Compound  Symmetry  Theory  Result
intermetallic Hf₂Mg₂Ru₃Rh  No. 87  ML-r2SCAN, quasi-harmonic to first order  αV/3 at room temperature (r2SCAN) 8.1 ×10⁻⁶ K⁻¹
LaNd₂Ge₆Rh₃  No. 99  ML-r²SCAN  plasma frequency 3.84 eV